Surrogate-model predictions

Task: estimate the estimated HSE06 result for Mg on Si's site next to Nb on Si's site in β-Si3N4.
Answer: equilibrium binding energy at mid-gap 1.5 eV

Task: estimate the surrogate HSE06 result for Be substituting for Ga directly beside the Cl interstitial in wurtzite GaN (P63mc).
Answer: binding energy (positive if they attract) (Be_Ga(0) + Cl_i(+1) → Be_Ga–Cl_i(+1)) 1.46 eV

Q: What does ML-HSE06 give for N occupying one O site paired with the C-on-Si substitution at nearest-neighbour distance in HfSiO4 (I41/amd)?
A: The binding energy with pair and constituents neutral is 0.98 eV.

Task: estimate the ML-estimated HSE06 result for lanthanum substituting for aluminum next to a hydrogen interstitial in rhombohedral perovskite LaAlO3.
Answer: complex binding energy for total charge -1 0.43 eV

Q: What does estimated HSE06 give for a complex of a Be_Zr substitution and Y replacing a Zr atom in monoclinic ZrO2?
A: The binding energy, neutral complex from neutral partners is 1.47 eV.

Q: What does ML-estimated HSE06 give for the Y-on-Zn substitution next to C occupying one O site in wurtzite ZnO?
A: The stabilization energy of the pair in C_O(0) + Y_Zn(+1) → C_O–Y_Zn(+1) is -0.03 eV.

Q: What does estimated HSE06 give for Ni on Mo's site next to interstitial H in bulk 2H-MoS2?
A: The pair binding energy (Ni_Mo(-2) + H_i(0) → Ni_Mo–H_i(-2)) is 1.34 eV.

Q: What does surrogate HSE06 give for As substituting for Si paired with Na occupying one Si site at nearest-neighbour distance in diamond cubic Si (Fd-3m)?
A: The complex binding energy for total charge 0 is 1.19 eV.

Task: estimate the ML-HSE06 result for aluminum on the silicon site paired with calcium at a silicon site in 3C-SiC.
Answer: fixed-charge binding energy for Al_Si(0) + Ca_Si(+1) → Al_Si–Ca_Si(+1) 0.48 eV

Q: What does ML-HSE06 give for a W_Al substitution next to Zn at an Al site in θ-Al2O3?
A: The binding energy evaluated at the conduction band's bottom is -0.51 eV.

Q: What does ML-estimated HSE06 give for a H_i interstitial beside interstitial Cu in monoclinic HfO2?
A: The binding energy in the neutral charge state is 3.17 eV.

Q: What does ML-HSE06 give for Ti at a Hf site next to a C_i interstitial in HfZrO4 (Pc) (an ordered alloy)?
A: The E_B (neutral) is 0.89 eV.

Q: What does surrogate HSE06 give for the Si_Ga-Ta_Ga complex in zinc-blende GaP?
A: The fixed-charge binding energy (q = +1) is 0.13 eV.

Task: estimate the ML-predicted HSE06 result for a complex of a Mn atom occupying an Y site and a Zn atom occupying an Y site in bixbyite Y2O3.
Answer: energy gain upon Mn_Y(0) + Zn_Y(-1) → Mn_Y–Zn_Y(-1) 0.41 eV

Task: estimate the ML-predicted HSE06 result for one Be atom in place of a host Zn atom in the first coordination shell of the Y-on-Ga substitution in InGaZnO4 (P2/m) (an ordered alloy).
Answer: pair binding energy (Be_Zn(+1) + Y_Ga(0) → Be_Zn–Y_Ga(+1)) 0.34 eV

Q: What does estimated HSE06 give for Ca on Ga's site next to La on Ga's site in CuAu-I ordered InGaAs2 (P-4m2) (an ordered alloy)?
A: The binding energy (positive if they attract) (Ca_Ga(-1) + La_Ga(0) + h⁺ → Ca_Ga–La_Ga(0)) is 0 eV.